# Machine-learning estimates for materials that may not exist

| compound | space group | case | theory | remark | formation energy (charge +1, Fermi level at VBM) [eV] |
|---|---|---|---|---|---|
| SrZr(PO4)2 | P-1, #2 | N_O, growth conditions giving the lowest defect formation energy | ML-r2SCAN with HSE06 band edges | further charges may be stable | 0.9 |
| HgGa4Sb4Se | R3m, #160 | Fe_Ga, growth conditions giving the lowest defect formation energy | ML-r2SCAN+rVV10 with HSE06 band edges | further charges may be stable | 1.8 |
| HgIn4P4S | R3m, #160 | H_i, growth conditions giving the lowest defect formation energy | ML-r2SCAN+rVV10 with HSE06 band edges | further charges may be stable | 0.5 |
| LiHo3Ge2O8F2 | C2/c | Zr on Ho's site, in the growth that favours it most | ML-r2SCAN with HSE06 band edges | further charges may be stable | -3.1 |
| Y2O3 | C2/m | Tb on Y's site, in the growth that favours it most | ML-r2SCAN with HSE06 band edges | further charges may be stable | -0.4 |
| HfO2 | P-3m1, #164 | vanadium replacing Hf, growth conditions giving the lowest defect formation energy | ML-r2SCAN+rVV10 with HSE06 band edges | further charges may be stable | -1.0 |
| ordered Mg0.75Zn0.25S | P4/mmm, #123 | Gd_Zn, growth conditions giving the lowest defect formation energy | ML-r2SCAN with HSE06 band edges | further charges may be stable | -1.2 |
| ordered Mg0.25Cd0.45Hg0.3S | P-43m, #215 | Al_Mg, growth conditions giving the lowest defect formation energy | ML-r2SCAN+rVV10 with HSE06 band edges | further charges may be stable | -1.4 |
| K3YPu2Te6 | C2/m, #12 | V_Te, growth conditions giving the lowest defect formation energy | ML-r2SCAN+rVV10 with HSE06 band edges | further charges may be stable | 0.5 |
| Ca2AgBiS4 | Fmm2, #42 | La_Ca, growth conditions giving the lowest defect formation energy | ML-r2SCAN with HSE06 band edges | further charges may be stable | -0.2 |
| YAgTe2 | P-421m, #113 | I_Te, growth conditions giving the lowest defect formation energy | ML-r2SCAN+rVV10 with HSE06 band edges | further charges may be stable | 0.3 |
| Lu6TeO12 | R-3, #148 | O_i, growth conditions giving the lowest defect formation energy | ML-r2SCAN with HSE06 band edges | further charges may be stable | 1.8 |
| KCa4(BO3)3 | Ama2, #40 | Si_B, growth conditions giving the lowest defect formation energy | ML-r2SCAN with HSE06 band edges | further charges may be stable | -2.8 |
| ordered Mg0.5Zn0.5Co2S4 | F-43m, #216 | S_i, growth conditions giving the lowest defect formation energy | ML-r2SCAN+rVV10 with HSE06 band edges | further charges may be stable | 1.8 |
| CuIn3As2Se2 | P-4m2, #115 | Eu_In, growth conditions giving the lowest defect formation energy | ML-r2SCAN with HSE06 band edges | further charges may be stable | 2.0 |
| K2AuP | Cmcm, #63 | Ho_Au, growth conditions giving the lowest defect formation energy | ML-r2SCAN+rVV10 with HSE06 band edges | further charges may be stable | 2.0 |
| matlockite-type NdOCl | - | Zr_Nd, growth conditions giving the lowest defect formation energy | ML-r2SCAN with HSE06 band edges | further charges may be stable | -3.6 |
| Sr2CaP2 | Ibam, #72 | O_P, growth conditions giving the lowest defect formation energy | ML-r2SCAN+rVV10 with HSE06 band edges | further charges may be stable | 0.8 |
| SrSeO3 | P21/m, #11 | Gd_Sr, growth conditions giving the lowest defect formation energy | ML-r2SCAN with HSE06 band edges | further charges may be stable | -2.0 |
| CrPTeS3 | C2/m | F on S's site, in the growth that favours it most | ML-r2SCAN with HSE06 band edges | further charges may be stable | 0.4 |
| Ga4SnO7 | Pmn21, #31 | N_O, growth conditions giving the lowest defect formation energy | ML-r2SCAN with HSE06 band edges | further charges may be stable | 2.4 |
| BeO | P63mc, #186 | Pt_Be, growth conditions giving the lowest defect formation energy | ML-r2SCAN with HSE06 band edges | further charges may be stable | 1.4 |
| RbBS3 | P21/c, #14 | H_i, growth conditions giving the lowest defect formation energy | ML-r2SCAN with HSE06 band edges | further charges may be stable | 0.5 |
| GaP | P63mc | Al on Ga's site, in the growth that favours it most | ML-r2SCAN with HSE06 band edges | further charges may be stable | 0.7 |
| YSc3O6 | Ia-3, #206 | Pr_Sc, growth conditions giving the lowest defect formation energy | ML-r2SCAN with HSE06 band edges | further charges may be stable | 0.1 |
| AgInTeS | Cc, #9 | vanadium replacing In, growth conditions giving the lowest defect formation energy | ML-r2SCAN+rVV10 with HSE06 band edges | further charges may be stable | 0.9 |
| SrMg2InAgSe5 | P31m, #157 | Sn_In, growth conditions giving the lowest defect formation energy | ML-r2SCAN+rVV10 with HSE06 band edges | further charges may be stable | -0.3 |
| TiO2 | Pbca, #61 | Nb_Ti, growth conditions giving the lowest defect formation energy | ML-r2SCAN with HSE06 band edges | further charges may be stable | -2.7 |
| LaBO2Se | Cmc21 | La vacancy, in the growth that favours it most | ML-r2SCAN with HSE06 band edges | further charges may be stable | 3.9 |
| FeTe2 | Pnnm | interstitial H, in the growth that favours it most | ML-r2SCAN with HSE06 band edges | further charges may be stable | 1.2 |
| ZnZrO3 | I4/mcm, #140 | C_O, growth conditions giving the lowest defect formation energy | ML-r2SCAN with HSE06 band edges | further charges may be stable | 2.1 |